Q: What does ML-DFT (r2SCAN) give for the (0 2 1) facet of CdPdPt2O6 in Cmmm?
A: The specific surface energy is 1.47 J/m^2.

Task: estimate the ML-DFT (r2SCAN) result for the (01-11) surface of MgBe2V2O8 in P-3.
Answer: specific surface energy 0.65 J/m^2

Q: What does ML-DFT (r2SCAN) give for the (1 1 0) facet of loellingite iron diarsenide?
A: The specific surface energy is 1.51 J/m^2.

Task: estimate the ML-r²SCAN+rVV10 result for the (001) surface of Ba4Sr3CaMn4S12 in P212121.
Answer: specific surface energy 0.82 J/m^2

Q: What does ML-DFT (r2SCAN) give for the (0001) facet of Hf48Si15Sb in R-3?
A: The specific surface energy is 2.06 J/m^2.

Q: What does ML-DFT (r2SCAN) give for the (10-10) facet of ZrNiSn (zirconium nickel tin) in P-62m?
A: The specific surface energy is 1.72 J/m^2.

Task: estimate the ML-DFT (r2SCAN) result for the (0001) facet of Mo2Cu3Ga in P63/mmc.
Answer: specific surface energy 2.07 J/m^2

Task: estimate the ML-DFT (r2SCAN) result for the (1 1 0) facet of Mn2Ir3V2 in I4/mmm.
Answer: specific surface energy 2.34 J/m^2